Crystal & Method & Electron barrier [eV] \\
\hline
V(110) on AlN(10−10) (wurtzite structure) & ML-r²SCAN+rVV10 with HSE06 band edges & 2.6 \\
Ti(0001) on ThO$_2$(110) & ML-r²SCAN+rVV10 with HSE06 band edges & 1.6 \\